A fitted model's guesses for possibly hypothetical materials (not first-principles results)

When orthorhombic KHg<sub>2</sub>InS<sub>4</sub> [I222] is calculated with ML-r2SCAN+rVV10, the electron effective mass is 0.3 m_e.
When antisite Zn on the Te sublattice (ZnTe) in tetragonal MgZn<sub>3</sub>Te<sub>4</sub> [I-42m] is calculated with ML-r2SCAN with HSE06 band edges (remark: further charges may be stable), the charge-state transition level (0/-1) referenced to the VBM is 1.7 eV.
When glassy Si–Sr–Al–O (22.6 at.% Si, 10.9 at.% Sr, 4.1 at.% Al and 62.3 at.% O) is calculated with ML-r²SCAN (remark: a learned potential made the glass), the estimated E<sub>g</sub> (with band tails) is 4.4 eV.
When a crystalline HfLu electrode on amorphous alumina is calculated with ML-r²SCAN (remark: a learned potential made the glass), the unrelaxed interfacial separation energy per unit area is 4.5 J/m².
We ran an ML model of the study of adsorption in HSE06 (starting from r2SCAN's structures) on the orthorhombic Gd<sub>2</sub>MgAgPb<sub>2</sub>(101) surface [P222<sub>1</sub>] and found that its DFT-HSE06 adsorption energy of atomic nitrogen is -1.5 eV.
We ran ML-r2SCAN+U+rVV10 and HSE06 on K3Mo2Br9 [P63/mmc] and found that its clamped-ion dielectric permittivity ε(∞) is 3.4.
We ran ML-r2SCAN+rVV10 on the triclinic C<sub>9</sub>H<sub>7</sub>ScO<sub>7</sub>(101) surface [P-1] (from the bulk band edges) and found that its ionisation energy is 6.7 eV.
When ditungsten boride (211) [I4/mcm] with an InGaO<sub>3</sub>(11-20) [P6<sub>3</sub>/mmc] overlayer is calculated with ML-r2SCAN+rVV10 (remark: this method failed a lab check), the W<sub>sep</sub> is 2.6 J/m².